Estimated by a model fitted to DFT

ML-estimated DFT-HSE06 predicts that the indium–magnesium complex (In_W–Mg_W) in 2H-WS₂ (space group P6₃/mmc) has an Eb (isolated defects minus complex) for neutral defects of 0.65 eV. ML-estimated DFT-HSE06 predicts that Mg on Sn's site next to interstitial Fe in rutile SnO2 (space group P42/mnm) has an Eb (isolated defects minus complex) for Mg_Sn (q = -2) + Feᵢ (q = +2) → (Mg_Sn–Feᵢ) (q = 0) of 2.78 eV. ML-DFT-HSE06 gives the carbon–iodine complex (C_Ga–I_N) in wurtzite GaN (space group P6₃mc) an Eb (isolated defects minus complex) for C_Ga (q = +1) + I_N (q = +2) → (C_Ga–I_N) (q = +3) of 0.5 eV. estimated DFT-HSE06 gives the bismuth–manganese complex (Bi_Si–Mnᵢ) in diamond cubic Si an Eb (isolated defects minus complex) for Fermi energy at mid-gap of -0.16 eV. ML-predicted DFT-HSE06 predicts that B on Si's site next to Sb on Ge's site in zinc-blende SiGe (space group F-43m) (an ordered alloy) has an Eb (isolated defects minus complex) for B_Si (q = -1) + Sb_Ge (q = +1) → (B_Si–Sb_Ge) (q = 0) of 0.51 eV. ML-predicted DFT-HSE06 predicts that the sodium–oxygen complex (Na_Zr–Oᵢ) in HfZrO₄ (space group Pc) (modeled as an ordered alloy) has an Eb (isolated defects minus complex) for neutral defects of 1.73 eV. ML-predicted DFT-HSE06 gives the tungsten–lithium complex (W_Hf–Liᵢ) in monoclinic HfO₂ (space group P2₁/c) an Eb (isolated defects minus complex) for W_Hf (q = -3) + Liᵢ (q = 0) → (W_Hf–Liᵢ) (q = -3) of 1.21 eV. ML-predicted DFT-HSE06 gives the phosphorus–chlorine complex (P_C–Clᵢ) in C (space group Fd3̄m) an Eb (isolated defects minus complex) for neutral defects of 1.9 eV. ML-predicted DFT-HSE06 gives the aluminum–iron complex (Al_Zr–Fe_Zr) in monoclinic ZrO₂ an Eb (isolated defects minus complex) for Al_Zr (q = -1) + Fe_Zr (q = 0) → (Al_Zr–Fe_Zr) (q = -1) of 0.33 eV. estimated DFT-HSE06 gives F on N's site next to Nb on B's site in h-BN (space group P63/mmc) an Eb (isolated defects minus complex) for F_N (q = 0) + Nb_B (q = 0) → (F_N–Nb_B) (q = 0) of 3.06 eV. surrogate DFT-HSE06 gives Ta on La's site next to interstitial O in hexagonal La2O3 (space group P-3m1) an Eb (isolated defects minus complex) for Ta_La (q = +2) + Oᵢ (q = -2) → (Ta_La–Oᵢ) (q = 0) of 1.2 eV. ML-estimated DFT-HSE06 gives the hafnium–nitrogen complex (Hf_Si–Nᵢ) in sinoite (Si₂N₂O) an Eb (isolated defects minus complex) for Hf_Si (q = 0) + Nᵢ (q = -3) → (Hf_Si–Nᵢ) (q = -3) of 1.37 eV. estimated DFT-HSE06 gives the calcium–chromium complex (Ca_Al–Crᵢ) in wurtzite AlN an Eb (isolated defects minus complex) for Ca_Al (q = -1) + Crᵢ (q = +2) → (Ca_Al–Crᵢ) (q = +1) of 1.6 eV. ML-DFT-HSE06 predicts that the germanium–chromium complex (Ge_Si–Crᵢ) in α-quartz SiO₂ (space group P3₂21) has an Eb (isolated defects minus complex) for Ge_Si (q = -1) + Crᵢ (q = 0) → (Ge_Si–Crᵢ) (q = -1) of 1.1 eV. surrogate DFT-HSE06 gives Ga on Ca's site next to Ti on Ca's site in CaF2 (space group Fm-3m) an Eb (isolated defects minus complex) for neutral defects of 0.78 eV. ML-estimated DFT-HSE06 predicts that an interstitial nitrogen atom neighboring an interstitial vanadium atom in β-Ga₂O₃ (space group C2/m) has an Eb (isolated defects minus complex) for neutral defects of 2.52 eV.